# A fitted model's guesses for real and hypothetical materials (not first-principles results)

Task: estimate the ML-r2SCAN+rVV10 shifted to the HSE06 gap result for Lu$_2$O$_2$SeBr (space group P4mm, #99).
Answer: refractive index at 589 nm 2.4

Q: What does ML-r2SCAN+rVV10 shifted to the HSE06 gap give for K$_5$AgO$_2$Te (space group P4/mmm, #123)?
A: The refractive index at 589 nm is 1.9.

Task: estimate the ML-r2SCAN+rVV10 shifted to the HSE06 gap result for Rb$_3$Nb$_2$I$_9$ (space group P6$_3$/mmc, #194).
Answer: refractive index at 589 nm 2.2

Task: estimate the ML-r2SCAN+U shifted to the HSE06 gap result for BaNbP$_2$O$_8$ (space group P$\bar{3}$m1, #164).
Answer: refractive index at 589 nm 1.8

Q: What does ML-r2SCAN+rVV10 shifted to the HSE06 gap give for NpS2Cl2 (space group C2/m)?
A: The refractive index at 589 nm is 2.4.

Q: What does ML-r2SCAN shifted to the HSE06 gap give for Sn2Si2O7 (space group P-1)?
A: The refractive index at 589 nm is 1.9.

Task: estimate the ML-r2SCAN+U shifted to the HSE06 gap result for CuV$_3$(AsO$_4$)$_4$ (space group Pbcn, #60).
Answer: refractive index at 589 nm 2.2

Q: What does ML-r2SCAN+U shifted to the HSE06 gap give for LiBMoC$_2$O$_9$ (space group Pma2, #28)?
A: The refractive index at 589 nm is 1.8.

Task: estimate the ML-r2SCAN shifted to the HSE06 gap result for K2BaPu2O7 (space group I4/mmm).
Answer: refractive index at 589 nm 2.1

Task: estimate the ML-r2SCAN+rVV10 shifted to the HSE06 gap result for RbSrCdF$_5$ (space group C2/c, #15).
Answer: refractive index at 589 nm 1.4

Q: What does ML-r2SCAN shifted to the HSE06 gap give for HfMnZn$_3$S$_6$ (space group I4/m, #87)?
A: The refractive index at 589 nm is 2.6.

Task: estimate the ML-r2SCAN shifted to the HSE06 gap + spin-orbit coupling result for Na2Pb2O3 (space group I213).
Answer: refractive index at 589 nm 2.6

Task: estimate the ML-r2SCAN+U+rVV10 shifted to the HSE06 gap result for MoBrI$_3$ (space group P$\bar{1}$, #2).
Answer: refractive index at 589 nm 2.4

Task: estimate the ML-r2SCAN+rVV10 shifted to the HSE06 gap result for Sn11H24N2O4 (space group P1).
Answer: refractive index at 589 nm 2.2

Task: estimate the ML-r2SCAN shifted to the HSE06 gap result for strontium molybdate(IV) (space group Pnma, #62).
Answer: refractive index at 589 nm 2.4

Q: What does ML-r2SCAN shifted to the HSE06 gap + spin-orbit coupling give for Rb$_2$Na$_3$YAg$_2$Bi$_2$Au$_2$ (space group P2$_1$/c, #14)?
A: The refractive index at 589 nm is 3.5.

Task: estimate the ML-r2SCAN shifted to the HSE06 gap result for SmAgOS (space group Pcca, #54).
Answer: refractive index at 589 nm 2.6

Q: What does ML-r2SCAN+rVV10 shifted to the HSE06 gap give for CsBiS2 (space group R-3m)?
A: The refractive index at 589 nm is 3.0.

Q: What does ML-r2SCAN shifted to the HSE06 gap give for K$_3$LiRhO$_4$ (space group C2/c, #15)?
A: The refractive index at 589 nm is 2.1.

Q: What does ML-r2SCAN shifted to the HSE06 gap give for AuTiMoO$_6$ (space group P1, #1)?
A: The refractive index at 589 nm is 2.8.

Task: estimate the ML-r2SCAN+rVV10 shifted to the HSE06 gap result for C$_{12}$H$_{13}$ITa$_2$O$_4$ (space group P2$_1$, #4).
Answer: refractive index at 589 nm 2.0

Q: What does ML-r2SCAN shifted to the HSE06 gap give for tantalum borate (space group I4$_1$/amd, #141)?
A: The refractive index at 589 nm is 2.1.

Task: estimate the ML-r2SCAN+rVV10 shifted to the HSE06 gap result for Ca$_3$Cd$_3$In$_6$Te$_{11}$S$_4$ (space group Aea2, #41).
Answer: refractive index at 589 nm 3.1

Q: What does ML-r2SCAN shifted to the HSE06 gap give for Na$_2$Pb(OH)$_6$ (space group P2$_1$/c, #14)?
A: The refractive index at 589 nm is 1.7.